formula & space group & functional & hole effective mass mh* [mₑ] \\
\hline
Sn16O31S & Fmm2 & ML-r²SCAN & 4.6 \\
HfBaMgO4 & Imma & ML-r²SCAN & 2.09 \\
ZnK3RbSb2 & P6_3/mmc & ML-r2SCAN+rVV10 & 1.87 \\
Sc5Li3CBr14 & I222 & ML-r2SCAN+rVV10 & 7.1 \\
TiAsP3O12 & R3c & ML-r²SCAN & 4.5 \\
ZnSe7F9 & P4_2/nmc & ML-r2SCAN+rVV10 & 3.7 \\
C22H18CuNd2N2O18 & P-1 & ML-r2SCAN+rVV10 & 30.3 \\
Cd4Te3S & P-43m & ML-r2SCAN+rVV10 & 0.62 \\
GaMgSiAs3 & Cc & ML-r2SCAN+rVV10 & 0.47 \\
BeLu2O4 & C2/m & ML-r²SCAN & 2.23 \\
Ag3Cd3Al3PoTe9S2 & I4 & ML-r2SCAN+rVV10 & 0.72 \\
Be3MgSr3Si3Te13 & Ama2 & ML-r2SCAN+rVV10 & 0.76 \\
Rb6SbCCl12 & Fdd2 & ML-r2SCAN+rVV10 & 16.8 \\
Ca5Co3F19 & Cm & ML-r2SCAN+U & 28.9 \\
CaMg6MnO8 & P4/mmm & ML-r²SCAN & 2.67 \\
Mg3Zn6Cu2SiTe12 & P3c1 & ML-r²SCAN & 0.79 \\